formula; symmetry; case; method; result
(110)-oriented BiLaO3 surface; #15; from the bulk band edges; ML-HSE06; ionization potential 5.60 eV
(10-1)-oriented Sc3InN surface; #12; -; ML-PBEsol; work function 3.44 eV